Rough figures, taken from calculations and perturbed at random

approximate HSE06 hybrid DFT predicts that S on Ge's site next to S on Ge's site in diamond-cubic Ge (Fd-3m) has an Eb for Fermi energy at mid-gap (isolated defects minus complex) of 1.79 eV.
approximate HSE06 hybrid DFT predicts that Sn_C-Sn_C in C (#227) (remark: Sn_C–Sn_C(0) may not be converged) has an Eb for (Sn_C-Sn_C)× from Sn_C× + Sn_C× (isolated defects minus complex) of -4.7 eV.
approximate HSE06 hybrid DFT predicts that Ga_Zn-Sn_Zn in wurtzite ZnO (#186) has an Eb for (Ga_Zn-Sn_Zn)••• from Ga_Zn• + Sn_Zn•• (isolated defects minus complex) of -0.9 eV.
approximate HSE06 hybrid DFT gives B on C's site next to O on C's site in 3C-SiC (F-43m) an Eb for Fermi energy at the conduction band edge (isolated defects minus complex) of 0.51 eV.
approximate HSE06 hybrid DFT predicts that Ta on Hf's site next to Y on Hf's site in monoclinic HfO2 (P21/c) has an Eb for (Ta_Hf-Y_Hf)• from Ta_Hf• + Y_Hf× (isolated defects minus complex) of 0.29 eV.
approximate HSE06 hybrid DFT gives C_O-La_Hf in HfZrO₄ (#7) (chemically ordered alloy) an Eb for (C_O-La_Hf)• from C_O•• + La_Hf′ (isolated defects minus complex) of 0.84 eV.
approximate HSE06 hybrid DFT predicts that Be_Ga-Zr_Ga in β-Ga₂O₃ has an Eb for (Be_Ga-Zr_Ga)× from Be_Ga′ + Zr_Ga• (isolated defects minus complex) of 0.56 eV.
approximate HSE06 hybrid DFT gives Ga on Al's site next to Ga on Al's site in wurtzite AlN (P63mc) an Eb for (Ga_Al-Ga_Al)× from Ga_Al× + Ga_Al× (isolated defects minus complex) of 0.01 eV.